Estimated by a model fitted to DFT

compound, symmetry, system, functional, binding energy (positive if they attract) (Fermi level at the conduction band's bottom) [eV]
monoclinic ordered Hf₀.₅Zr₀.₅O₂, "Pc, monoclinic", "silicon-strontium pair (Si(Zr)–Sr(Hf)), an ordered alloy", surrogate HSE06, -0.31